Estimates, from a fitted model

For each compound: ML-estimated band gap energy [electron volts]; ML-estimated modulus of elasticity [gigapascals]; ML-estimated Vickers hardness [GPa]; ML-estimated shear modulus [gigapascals]
Sn0.9Sr0.1S [Fm-3m], 1.0, 57, 1.03, 23
GaTe0.8Se0.2, 1.5, 42, 0.91, 17
MnNbSe3, 0.9, 73, 3.02, 30
RbCdSmSe3, 2.4, 39, 1.38, 15
Cd3Sb2SnTe8, 0.64, 39, 0.86, 15
Ge2MnOSe6Sr2, 2.4, 46, 2.18, 18
EuInKS3, 2.2, 42, 1.74, 16
Sn0.02Pb0.98Se, 0.18, 67, 0.50, 26